Rough figures, taken from calculations and perturbed at random

According to approximate HSE06, the titanium-phosphorus pair (Ti_{Si}–P_{C}) in 4H-carborundum has a binding energy (positive if they attract) (Fermi level at the valence band's top) of 0.39 eV.